Output of a DFT surrogate for possibly hypothetical materials

ML-r2SCAN+rVV10 run on arsenolamprite (As), isolated Ge impurity finished: ΔH_sol (elemental solute reference) = 0.24 eV
ML-DFT (r2SCAN) run on hexagonal Zr (P6/mmm), isolated W impurity finished: ΔH_sol (elemental solute reference) = 1.32 eV
ML-DFT (r2SCAN) run on hexagonal Sn (P6₃/mmc), isolated Ru impurity finished: ΔH_sol (elemental solute reference) = 1.81 eV
ML-DFT (r2SCAN) run on face-centered cubic Au, isolated La impurity finished: ΔH_sol (elemental solute reference) = -2.16 eV
ML-r2SCAN+rVV10 run on monoclinic Bi (C2/m), isolated Ag impurity finished: ΔH_sol (elemental solute reference) = 0.72 eV
ML-DFT (r2SCAN) run on Pd (Fm-3m), dilute Sc solute finished: ΔH_sol (elemental solute reference) = -3.69 eV
ML-DFT (r2SCAN) run on cubic Re (Pm-3n), isolated Ag impurity finished: ΔH_sol (elemental solute reference) = 1.74 eV